- ZnNb2B2N6 (01-12) surface in P3m1: ML-r2SCAN meta-GGA (r2SCAN) adsorption energy for *O 0.39 eV
- Hf5Cr3O19 (hafnium chromium oxide) in P-1, (100) face: an ML model of the study of adsorption in HSE06+D4 (starting from r²SCAN's structures) H2O adsorption energy (HSE06+D4) -1.18 eV
- TmSc2Pt9 intermetallic in P4/mmm, (113) face: ML-RPBE RPBE adsorption energy of CO -1.74 eV
- UHg intermetallic in Pm-3m, (100) face: ML-RPBE nitrogen adsorption energy calculated with the RPBE functional -1.87 eV
- SrZnAl2 intermetallic in Cmcm, (191) face: an ML model of the study of adsorption in HSE06 (starting from r²SCAN's structures) H adsorption energy (HSE06) -0.44 eV
- LaMgCu2 intermetallic in Pnma, (001) face: ML-RPBE hydrogen adsorption energy calculated with the RPBE functional -0.46 eV
- CuSe (copper selenide) in R-3m, (0001) face: ML-RPBE RPBE adsorption energy of OH 1.23 eV
- FeCoRhZn intermetallic in F-43m, (110) face: an ML model of the study of adsorption in HSE06+D4 (starting from r²SCAN's structures) NH2 adsorption energy (HSE06+D4) -0.56 eV
- N3Ir in Fm-3m, (331) surface: ML-r2SCAN meta-GGA (r2SCAN) adsorption energy for *H -0.50 eV
- InTa2N2 (indium tantalum nitride) in R-3m, (01-15) face: ML-RPBE nitrogen adsorption energy calculated with the RPBE functional -0.91 eV
- CaPt2Zn2 in Fddd, (111) surface: ML-r2SCAN meta-GGA (r2SCAN) adsorption energy for *H -0.50 eV
- Mg2Ru intermetallic in I4/mmm, (211) face: an ML model of the study of adsorption in HSE06+D4 (starting from r²SCAN's structures) HSE06+D4 adsorption energy of hydrogen -0.92 eV
- Os3Ga2Sb5 in I-43m, (100) surface: an ML model of the study of adsorption in HSE06+D4 (starting from r²SCAN+rVV10's structures) HSE06+D4 adsorption energy of sulfur -1.53 eV
- TbSnAu intermetallic in Pbam, (130) face: an ML model of the study of adsorption in HSE06+D4 (starting from r²SCAN's structures) OH adsorption energy (HSE06+D4) -1.91 eV
- CaEuIn intermetallic in Pnma, (001) face: ML-RPBE nitrogen adsorption energy calculated with the RPBE functional -0.90 eV
- Pb2TiVO6 (lead titanium vanadium oxide) in Ima2, (100) face: ML-RPBE chlorine adsorption energy calculated with the RPBE functional -0.76 eV
- AsTe (0001) surface in P-3m1: ML-RPBE RPBE adsorption energy of OH 1.29 eV
- TiB2 (titanium boride) in P6/mmm, (10-11) face: ML-r2SCAN E_ads of OOH (r2SCAN) 1.93 eV
- Nb5Sb8Mo5 (100) surface in I4/m: an ML model of the study of adsorption in HSE06 (starting from r²SCAN+rVV10's structures) H adsorption energy (HSE06) -0.33 eV
- Al3Pd2 intermetallic in R-3m, (0001) face: an ML model of the study of adsorption in HSE06+D4 (starting from r²SCAN's structures) HSE06+D4 adsorption energy of hydrogen -0.20 eV
- SrCaNi3 intermetallic in P3m1, (10-10) face: ML-RPBE nitrogen adsorption energy calculated with the RPBE functional -0.56 eV
- Y5AlCo3Si8 (yttrium aluminum cobalt silicide) in I2_12_12_1, (012) face: ML-RPBE chlorine adsorption energy calculated with the RPBE functional -1.98 eV
- CoAg2Au in Fm-3m, (110) surface: ML-RPBE nitrogen adsorption energy calculated with the RPBE functional 0.80 eV
- VWSi2 (vanadium tungsten silicide) in P2/m, (112) face: ML-RPBE RPBE adsorption energy of CO -1.68 eV